The following values are all machine-learning estimates of the named functional's results, rather than calculations or measurements. Some random noise has been added.

What does estimated HSE06 give for the association energy (> 0 is attractive) for neutral defects of the carbon interstitial next to a vanadium substitutional on scandium in C-type scandium sesquioxide? 3.9 eV.
At the estimated r2SCAN+rVV10 level, the work of separation (relaxed, with the impurity staying on whichever surface gives the lower energy) for the Cd (0001)/Mo-ended SrMoO3 (001) (cubic perovskite type) junction incorporating F impurities at 6.4e14 cm⁻² (remark: this method has passed no lab check, and failed one on pairs that react) is 0.6 J/m².
Result for a C_{Ge}-Crᵢ pair in zinc blende SiGe (atomically ordered alloy), estimated HSE06 level, binding energy (positive if they attract) (between neutral defects): 0.8 eV.
Going by estimated r2SCAN, the relaxed separation work for In (101) on MgF2 (110) (rutile type) with Mg at 6.1 atoms per nm² where the two meet (remark: not checked against measurements) should be about 0.60 J/m².
The estimated r2SCAN data give the relaxed work of adhesion for the Co (0001)/TiN (110) (rock salt type) junction incorporating 7.9 atoms of O per square nanometre (remark: not checked against measurements) as 0.63 J/m².
For the Zrᵢ-N_O complex in α-tin monoxide (P4/nmm, no. 129), estimated HSE06 gives the binding energy (positive if they attract) (between neutral defects) as 1.3 eV.
For a system consisting of the defect in diamond cubic Si (Fd-3m) made by adding the Ni interstitial to a monovacancy with two S substituted in its first shell (remark: all defects neutral), the estimated HSE06 binding energy of the added interstitial is 2.78 eV.
The short answer is that the estimated r2SCAN interface segregation energy for an extra O atom between lattice sites at the junction of Hf3Ge2 and Si (001) (remark: an idealized interface) is -1.5 eV.
With estimated r2SCAN, the energy of segregation (dopant at the optimal interface site minus dopant in the semiconductor) for a single Mn interstitial at the Si (110) face beneath a layer of MoN (remark: an idealized interface) is -0.8 eV.
The estimated r2SCAN data give the segregation energy (minimum dopant energy over interface sites minus its energy within the semiconductor) for Ru at an interstitial site placed at the Nb3Ge-on-Si (001) interface (remark: an idealized interface) as -3.0 eV.
